However they are worded, all statements below give machine-learned estimates of the named method's results, not calculations or measurements. Some random noise has been added.

The defect binding energy (pair and separate parts all uncharged, positive means bound) that estimated HSE06 assigns to one Na atom in an interstitial position as a nearest neighbour of a single O interstitial in Cu2O (Pn-3m) is about 1.9 eV.
Q: What is the estimated HSE06 neutral binding energy (referenced to the two isolated neutral defects, positive if pairing is favoured) for the nearest-neighbour configuration of P substituting for W and the Ti adatom in monolayer WS2? A: about 5.1 eV.
Our estimated HSE06 estimate of the binding energy for Cu at an interstitial site and one S atom in an interstitial position on neighbouring sites in ZnS (remark: all defects neutral) is 2.7 eV.
The estimated HSE06 data give the binding energy (cost of moving the two defects far apart, all species neutral) for a complex of substitutional Si on the O site and Ni at a site normally held by Al at nearest-neighbour separation in Al2O3 (C2/m) as 3.6 eV.
System: a pair of adjacent defects in GaN (P63mc) comprising H occupying one N site and one Mn atom in place of a host Ga atom; functional: estimated HSE06; binding energy (energy released when two neutral defects form a neutral pair): 1.0 eV.
With exchange and correlation described by estimated HSE06, the defect binding energy (pair and separate parts all uncharged, positive means bound) for Br at a site normally held by As with Mg occupying one Al site as its nearest neighbour in zinc-blende AlAs is 2.8 eV.
Turning to wurtzite GaN containing Bi at a site normally held by Ga and the Ni interstitial as nearest neighbours (remark: all defects neutral), the estimated HSE06 pairwise binding energy amounts to 1.4 eV.
If estimated HSE06 is used for the first-neighbour pair formed by Fe on the Ga sublattice and the Cr-on-Ga substitution in zinc-blende GaSb, the resulting binding energy (drop in energy from two distant neutral defects to one neutral pair) is about 0.4 eV.
Estimated HSE06 pair stabilization energy (energy saved by combining two neutral defects into a neutral complex) for H occupying one Te site as a nearest neighbour of Ga substituting for Zn in ZnTe (F-43m): 1.5 eV.
Here the pair binding energy (neutral charge states, negative if unbound) for the nearest-neighbour configuration of the C-on-O substitution and a single Bi atom replacing O in monoclinic HfO2 is given by estimated HSE06 as 2.02 eV.
Estimated HSE06 pair binding strength (energy by which the neutral pair lies below its separate neutral constituents) for Al2O3 (C2/m) with the P-on-O substitution sitting right next to one Hf atom in an interstitial position: 5.3 eV.
Density functional theory with estimated HSE06 puts the binding energy (neutral pair relative to its separate neutral parts, positive if bound) for one O atom in place of a host P atom paired with C at an interstitial site at nearest-neighbour distance in zinc-blende GaP at about 2.49 eV.
